Estimates for ideal, clean interfaces

## rhombohedral MgPSe3(0001) deposited on cubic CdF2(111)
estimated r2SCAN+rVV10 results
work of separation: 0.4 J/m²

## cubic Nb3Ge(100) deposited on scheelite CaWO4(001)
estimated r2SCAN+rVV10 results
remark: this method failed a lab check: work of separation
work of separation: 1.8 J/m²

## Ce(111)/Zr-ended orthorhombic perovskite-structured SrZrO3(010)
estimated r2SCAN+rVV10 results
remark: this method failed a lab check: a work of adhesion's change between two substrates
work of separation: 1.7 J/m²

## tetragonal Sn(100) deposited on cubic SnTe(100)
estimated r2SCAN+rVV10 results
remark: this method failed a lab check: work of separation
work of separation: 0.6 J/m²

## bcc Na(100) deposited on cubic NaCl(100)
estimated r2SCAN+rVV10 results
remark: this method failed a lab check: work of separation
work of separation: 0.1 J/m²

## cubic TmAu(100) deposited on hexagonal V2AlC(0001)
estimated r2SCAN+rVV10 results
work of separation: 3.6 J/m²

## D8m V5Si3(110) deposited on hexagonal Re(10-10)
estimated r2SCAN+rVV10 results
work of separation: 5.5 J/m²

## P63/mmc Hf(10-11) on Im-3m V(100)
estimated r2SCAN+rVV10 results
work of separation: 4.2 J/m²

## α-V3S(110) deposited on trigonal CaMg2Bi2(10-11)
estimated r2SCAN+rVV10 results
remark: this method failed a lab check: work of separation
work of separation: 1.3 J/m²

## orthorhombic Pd3B(110) deposited on cubic InSb(110)
estimated r2SCAN+rVV10 results
remark: this method failed a lab check: work of separation
work of separation: 2 J/m²

## tetragonal Pd4S(001) deposited on monoclinic Ba2ZnO3(001)
estimated r2SCAN+rVV10 results
remark: this method failed a lab check: work of separation
work of separation: 1.5 J/m²

## cubic GaSb(100) deposited on tetragonal CdSiAs2(101)
estimated r2SCAN+rVV10 results
work of separation: 0.7 J/m²

## Pm-3m YMg(110) on I-42d CuBS2(101)
estimated r2SCAN+rVV10 results
remark: this method failed a lab check: work of separation
work of separation: 2.3 J/m²

## α-Al(100) deposited on fcc Rh(110)
estimated r2SCAN+rVV10 results
work of separation: 4.9 J/m²

## fcc Rh(111) deposited on tetragonal TiAl(101)
estimated r2SCAN+rVV10 results
work of separation: 5.4 J/m²

## orthorhombic InS(010) deposited on tetragonal FeF2(101)
estimated r2SCAN+rVV10 results
work of separation: 1 J/m²

## Zr(0001)/rutile-structured IrO2(101)
estimated r2SCAN+rVV10 results
remark: this method has passed no lab check, and failed one on pairs that react
work of separation: 6.4 J/m²

## cubic MgRh2O4(110) deposited on hexagonal CaTa4O11(10-12)
estimated r2SCAN+rVV10 results
work of separation: 2.3 J/m²

## AlB2-type YSi2(10-10) deposited on trigonal Te(10-10)
estimated r2SCAN+rVV10 results
remark: this method failed a lab check: work of separation
work of separation: 0.6 J/m²

## tetragonal Cr5B3(112) deposited on tetragonal PdHg(110)
estimated r2SCAN+rVV10 results
work of separation: 3 J/m²

## tetragonal MnPd(110) deposited on γ′-Cu3Al(021)
estimated r2SCAN+rVV10 results
work of separation: 3 J/m²

## tetragonal TiAl3(001) deposited on trigonal Rb2PtC2(10-10)
estimated r2SCAN+rVV10 results
remark: this method failed a lab check: work of separation
work of separation: 0.5 J/m²

## rhombohedral ScCl3(0001) deposited on cubic PbSe(110)
estimated r2SCAN+rVV10 results
work of separation: 0.2 J/m²

## rhombohedral TlBiS2(0001) deposited on orthorhombic Sr2PdO3(001)
estimated r2SCAN+rVV10 results
work of separation: 0.3 J/m²

## rhombohedral Ni3Se2(10-11) deposited on cubic NbO(110)
estimated r2SCAN+rVV10 results
work of separation: 1.4 J/m²

## Al3Sc(111)/C40-structured NbSi2(0001)
estimated r2SCAN+rVV10 results
remark: this method has passed no lab check, and failed one on pairs that react
work of separation: 3.2 J/m²

## orthorhombic NiSi(111) deposited on cubic Ir(100)
estimated r2SCAN+rVV10 results
work of separation: 5.2 J/m²

## tetragonal Ba3TiS5(001) deposited on tetragonal SnO(001)
estimated r2SCAN+rVV10 results
work of separation: 0.5 J/m²

## cubic TbHg(110) deposited on tetragonal Zr3Ge(100)
estimated r2SCAN+rVV10 results
work of separation: 2.7 J/m²

## hexagonal BaAg5(10-10) deposited on cubic SrF2(111)
estimated r2SCAN+rVV10 results
remark: this method failed a lab check: work of separation
work of separation: 0.5 J/m²

## cubic PdCu3(100) deposited on cubic Laves phase YPt2(100)
estimated r2SCAN+rVV10 results
work of separation: 3.4 J/m²

## WC-type MoP(10-10) deposited on pyrochlore Gd2Ti2O7(100)
estimated r2SCAN+rVV10 results
remark: this method failed a lab check: work of separation
work of separation: 1.3 J/m²